Crystal  Method  Remark  Conduction band offset (barrier for electrons) [eV]
Hf0.9Si0.1O1.45N0.36/InGaAs2 interface  ML-r²SCAN with hybrid band edges  a learned potential made the glass; this method failed a lab check  2.56
amorphous Ti0.6Ge0.4O2 on Ge  ML-r²SCAN with hybrid band edges  a learned potential made the glass; this method failed a lab check  1.55
Zr0.8Y0.2O1.9/GaP interface  ML-r²SCAN with hybrid band edges  a learned potential made the glass; this method failed a lab check  1.03
Ga0.7Sc0.3O1.5/1L-WSe2 interface  ML-r²SCAN with hybrid band edges  a learned potential made the glass; this method failed a lab check  0.26
amorphous Hf0.8Sc0.2O1.16N0.5 on InGaAs2  ML-r²SCAN with hybrid band edges  a learned potential made the glass; this method failed a lab check  2.21
La0.6Mg0.4O1.3/Si3Ge interface  ML-r²SCAN with hybrid band edges  a learned potential made the glass; this method failed a lab check  2.06
Al0.8Sc0.2O1.5/Ge interface  ML-r²SCAN with hybrid band edges  a learned potential made the glass; this method failed a lab check  2.92
amorphous La0.8Sc0.2Te1.5 on 4H-SiC  ML-r²SCAN with hybrid band edges  a learned potential made the glass; this method failed a lab check  0.17
Y0.7La0.3O1.5/1L-MoSe2 interface  ML-r²SCAN with hybrid band edges  a learned potential made the glass; this method failed a lab check  3.19
Si0.8Ge0.2O1.71N0.19/GaN interface  ML-r²SCAN with hybrid band edges  a learned potential made the glass; this method failed a lab check  2.94
amorphous La0.6Si0.4O1.24N0.31 on GaN  ML-r²SCAN with hybrid band edges  a learned potential made the glass; this method failed a lab check  2.02
amorphous Hf0.8Al0.2O1.9 on InGaSb2  ML-r²SCAN with hybrid band edges  a learned potential made the glass; this method failed a lab check  3.05
amorphous Y0.8Sm0.2O1.5 on GaN  ML-r²SCAN with hybrid band edges  a learned potential made the glass; this method failed a lab check; 4f levels left out  1.32
Sc0.8Al0.2O1.29N0.14/4H-SiC interface  ML-r²SCAN with hybrid band edges  a learned potential made the glass; this method failed a lab check  0.63
amorphous Y0.8Zr0.2O0.97N0.42 on Si  ML-r²SCAN with hybrid band edges  a learned potential made the glass; this method failed a lab check  1.13
amorphous P0.7Ta0.3O2.5 on GaAs  ML-r²SCAN with hybrid band edges  a learned potential made the glass; this method failed a lab check  2.19
Sc0.8La0.2O1.5/1L-WS2 interface  ML-r²SCAN with hybrid band edges  a learned potential made the glass; this method failed a lab check  2.87
amorphous Hf0.8Zr0.2O2 on GaN  ML-r²SCAN with hybrid band edges  a learned potential made the glass; this method failed a lab check  1.74
Hf0.7Ta0.3O1.31N0.56/Ge interface  ML-r²SCAN with hybrid band edges  a learned potential made the glass; this method failed a lab check  1.56
amorphous NTaO4 on Si  ML-r²SCAN with hybrid band edges  a learned potential made the glass; this method failed a lab check  0.47
Nb0.7Sr0.3O2.05/GaN interface  ML-r²SCAN with hybrid band edges  a learned potential made the glass; this method failed a lab check  1.28
Nd0.7P0.3O1.8/1L-WSe2 interface  ML-r²SCAN with hybrid band edges  a learned potential made the glass; this method failed a lab check; 4f levels left out  2.91
Si0.6Hf0.4O2/1L-MoS2 interface  ML-r²SCAN with hybrid band edges  a learned potential made the glass; this method failed a lab check  2.66
Zn0.8Ta0.2O1.3/1L-MoTe2 interface  ML-r²SCAN with hybrid band edges  a learned potential made the glass; this method failed a lab check  0.65